# Learned estimates of DFT results for materials that may not exist (not first-principles results)

formula, theory, remark, formation energy [eV atom⁻¹]
"glassy titanium scandium strontium oxide (Sc/(Ti+Sc+Sr) = 0.31, Sr/(Ti+Sc+Sr) = 0.16)", ML-r2SCAN+rVV10, a learned potential made the glass, -3.5
"glassy Se-Ge-Sb-In (29 at.% Ge, 18 at.% Sb and 17 at.% In, balance Se)", ML-r2SCAN+rVV10, a learned potential made the glass, -0.2
"glassy hafnium tungsten germanium titanium oxide (W/(Hf+W+Ge+Ti) = 0.25, Ge/(Hf+W+Ge+Ti) = 0.1, Ti/(Hf+W+Ge+Ti) = 0.03)", ML-r2SCAN+rVV10, a learned potential made the glass, -3.0
amorphous Pd26Zr31Nb19Mg24, ML-r²SCAN, a learned potential made the glass, -0.2
"glassy HfSiBON (21.6 at.% Hf, 12.2 at.% Si, 1 at.% B, 56.6 at.% O and 8.5 at.% N)", ML-r2SCAN+rVV10, a learned potential made the glass, -3.1
"glassy Te-Ge-Sb (7 at.% Ge and 7 at.% Sb, balance Te)", ML-r2SCAN+rVV10, a learned potential made the glass, 0.1
amorphous Ta74Al26 oxide, ML-r2SCAN+rVV10, a learned potential made the glass, -3.1
"glassy hafnium tantalum zirconium oxide (Ta/(Hf+Ta+Zr) = 0.19, Zr/(Hf+Ta+Zr) = 0.14)", ML-r2SCAN+rVV10, a learned potential made the glass, -3.6